Learned estimates of DFT results for materials that may not exist.

Mn5V2 in I4/mmm, tetragonal was studied in ML-r2SCAN meta-GGA, where its elastic constant (C13) equals 42 GPa.
VBi4AsO11 in Fmmm was studied in ML-r2SCAN shifted to the HSE06 gap, where its predicted onset above band gap equals 0.408 eV.